Estimates, from a fitted model

# ML-estimated band gap energy [electron volts]; ML-estimated volume per atom [Å³]; ML-estimated electronic dielectric constant
Cr3 K1 Se5 is 0.8, 21.7, 9
KCu3GeS4 is 2.3, 20.3, 5.8
Sr2Sb2Se0.15S2.85O2 (No. 14) is 2.2, 23.0, 6.4
Ba1 Pt1 S3 is 1.4, 24.1, 6.8
AgSn0.8Sb0.2Se2 is 0.76, 24.2, 14
Cu1 Eu2 O5 Sr1 is 2.0, 13.46, 5.4
Nd2 Re3 S6 is 0.8, 19.55, 11
EuV0.99Se0.01O4 is 3.3, 13.80, 4.0
F2 Hg3 Se2 is 2.4, 20.7, 5.9
TePt2O5 is 1.2, 12.69, 7.8
Ho1 In1 O4 Sr1 is 4.6, 14.02, 3.9
Ba2CrTa0.02Nb0.98Mo0.02O6.06 is 2.0, 13.28, 5.1
Ba1 Ce1 Li1 S3 is 2.4, 25.0, 4.7
BaNdFeO4 is 2.3, 14.43, 4.8
Ba0.09Pb0.91S is 0.9, 26.8, 15
Cd1 Pt1 Se3 is 1.0, 22.5, 12
Ga1 In1 Mg1 Te4 is 1.7, 32.8, 7.6
Ru0.85Mn0.15O2 is 0.50, 10.41, 12
Sc3ReNO4F13 is 3.8, 14.73, 2.3
B3 Co8 Li3 O29 V6 is 2.1, 10.66, 4.1
H1 O2 Ta1 is 3.4, 9.38, 5.8
Cs4HgHSe3.4S0.6O0.5 is 1.8, 34.7, 4.1
Ag2FeGeS4 is 1.9, 21.2, 6.7
CaTi4Sb0.02P5.98O24 is 3.5, 12.84, 3.3